Estimates for ideal, clean interfaces

ML-predicted r2SCAN+rVV10 gives La(111) on C-ended WC(0001) (tungsten carbide structure) (remark: this method has passed no lab check, and failed one on pairs that react) a W_sep of 5.26 J/m2.